Estimates for ideal, clean interfaces

{"compound": "rhombohedral RbDyS2 (10-11) on top of enargite-type Cu3PSe4 (110)", "method": "surrogate r²SCAN+rVV10", "work per unit area to separate the interface into two free surfaces [J m-2]": 0.53}
{"compound": "orthorhombic Ti3B4 (001) on top of tetragonal LuPO4 (110)", "method": "surrogate r²SCAN+rVV10", "remark": "this method failed a lab check: work of separation", "work per unit area to separate the interface into two free surfaces [J m-2]": 1.39}
{"compound": "CsCl-type TiTc (110) on top of cubic LuRh2 (100)", "method": "surrogate r²SCAN+rVV10", "work per unit area to separate the interface into two free surfaces [J m-2]": 4.13}
{"compound": "tetragonal FePt (001) on top of cubic BaMoO3 (110)", "method": "surrogate r²SCAN+rVV10", "work per unit area to separate the interface into two free surfaces [J m-2]": 2.47}
{"compound": "Sc (0001) on C40-type VSi2 (0001)", "method": "surrogate r²SCAN+rVV10", "remark": "this method has passed no lab check, and failed one on pairs that react", "reversible work per unit area to separate the interface into two free surfaces [J m-2]": 3.52}
{"compound": "P63/mmc Be(10-11) on Pmmn Cu3Al(021)", "method": "surrogate r²SCAN+rVV10", "work per unit area to separate the interface into two free surfaces [J m-2]": 3.27}
{"compound": "orthorhombic TiGe2 (111) on top of Td-TaIrTe4 (001)", "method": "surrogate r²SCAN+rVV10", "work per unit area to separate the interface into two free surfaces [J m-2]": 0.51}
{"compound": "CuAu (101) on Zr-terminated orthorhombic perovskite-type SrZrO3 (010)", "method": "surrogate r²SCAN+rVV10", "remark": "this method failed a lab check: a work of adhesion's change between two substrates", "reversible work per unit area to separate the interface into two free surfaces [J m-2]": 1.08}
{"compound": "B1 MgO (100) on top of cubic SrO (100)", "method": "surrogate r²SCAN+rVV10", "work per unit area to separate the interface into two free surfaces [J m-2]": 0.51}
{"compound": "Pnnm NiSb2(010) on Pnnm CuSe2(001)", "method": "surrogate r²SCAN+rVV10", "work per unit area to separate the interface into two free surfaces [J m-2]": 0.81}
{"compound": "P-6m2 ZrTe(10-11) on P63/mmc NiSb(0001)", "method": "surrogate r²SCAN+rVV10", "work per unit area to separate the interface into two free surfaces [J m-2]": 3.06}
{"compound": "face-centered cubic Pd (100) on top of tetragonal CuInSe2 (103)", "method": "surrogate r²SCAN+rVV10", "remark": "this method failed a lab check: work of separation", "work per unit area to separate the interface into two free surfaces [J m-2]": 2.4}
{"compound": "Cu3Au-type NbIr3 (110) on top of tetragonal BiOF (001)", "method": "surrogate r²SCAN+rVV10", "remark": "this method failed a lab check: work of separation", "work per unit area to separate the interface into two free surfaces [J m-2]": 1.36}
{"compound": "F-43m LiAlSi(110) on F-43m GaSb(100)", "method": "surrogate r²SCAN+rVV10", "work per unit area to separate the interface into two free surfaces [J m-2]": 0.95}
{"compound": "hexagonal Hf2S (10-12) on top of tetragonal NbP (001)", "method": "surrogate r²SCAN+rVV10", "work per unit area to separate the interface into two free surfaces [J m-2]": 4.52}
{"compound": "orthorhombic Rb2S3 (100) on top of cubic GaSb (110)", "method": "surrogate r²SCAN+rVV10", "work per unit area to separate the interface into two free surfaces [J m-2]": 0.64}
{"compound": "hexagonal MoP (10-11) on top of tetragonal V3B2 (100)", "method": "surrogate r²SCAN+rVV10", "work per unit area to separate the interface into two free surfaces [J m-2]": 4.52}
{"compound": "cubic TiIr3 (100) on top of tetragonal Y2BiO2 (001)", "method": "surrogate r²SCAN+rVV10", "work per unit area to separate the interface into two free surfaces [J m-2]": 3.82}
{"compound": "cubic SrN2O6 (110) on top of tetragonal Cu2HgGeS4 (110)", "method": "surrogate r²SCAN+rVV10", "work per unit area to separate the interface into two free surfaces [J m-2]": 0.33}
{"compound": "Fd-3m TiW(111) [bcc (111)] on P63/mmc Be(0001)", "method": "surrogate r²SCAN+rVV10", "work per unit area to separate the interface into two free surfaces [J m-2]": 4.11}
{"compound": "P-3m1 Ba3MgNb2O9(01-11) on P42/mnm GeO2(100)", "method": "surrogate r²SCAN+rVV10", "work per unit area to separate the interface into two free surfaces [J m-2]": 0.89}
{"compound": "cubic LaRu2 (110) on top of 413 MAX phase AlTi4N3 (0001)", "method": "surrogate r²SCAN+rVV10", "work per unit area to separate the interface into two free surfaces [J m-2]": 4.49}
{"compound": "Immm CsO(010) on P63mc CdSe(0001)A", "method": "surrogate r²SCAN+rVV10", "work per unit area to separate the interface into two free surfaces [J m-2]": 0.64}
{"compound": "hexagonal WN (10-10) on top of orthorhombic SrZrO3 (001)", "method": "surrogate r²SCAN+rVV10", "remark": "this method failed a lab check: work of separation", "work per unit area to separate the interface into two free surfaces [J m-2]": 1.42}
{"compound": "orthorhombic RuB2 (100) on top of cubic TlBr (110)", "method": "surrogate r²SCAN+rVV10", "remark": "this method failed a lab check: work of separation", "work per unit area to separate the interface into two free surfaces [J m-2]": 0.95}
{"compound": "Pnnm CaCl2(100) on Fm-3m NaH(100)", "method": "surrogate r²SCAN+rVV10", "work per unit area to separate the interface into two free surfaces [J m-2]": 0.18}
{"compound": "MgCu2-type ZrW2 (111) on top of tetragonal TiH2 (101)", "method": "surrogate r²SCAN+rVV10", "work per unit area to separate the interface into two free surfaces [J m-2]": 4.39}
{"compound": "monoclinic Nb2Se (100) on top of monoclinic Pt3Si (11-1)", "method": "surrogate r²SCAN+rVV10", "work per unit area to separate the interface into two free surfaces [J m-2]": 2.54}
{"compound": "monoclinic Ni3Sn4 (001) on top of trigonal SrMg2As2 (0001)", "method": "surrogate r²SCAN+rVV10", "remark": "this method failed a lab check: work of separation", "work per unit area to separate the interface into two free surfaces [J m-2]": 1.08}
{"compound": "P-3m1 Sc2C(0001) on I41/a CaZnF4(101)", "method": "surrogate r²SCAN+rVV10", "remark": "this method failed a lab check: work of separation", "work per unit area to separate the interface into two free surfaces [J m-2]": 2.95}
{"compound": "cuprite Cu2O (111) on top of α-GaGeTe (0001)", "method": "surrogate r²SCAN+rVV10", "work per unit area to separate the interface into two free surfaces [J m-2]": 0.61}
{"compound": "Fd-3m SrPd2(111) on Pm-3m PaIr3(111)", "method": "surrogate r²SCAN+rVV10", "work per unit area to separate the interface into two free surfaces [J m-2]": 3.22}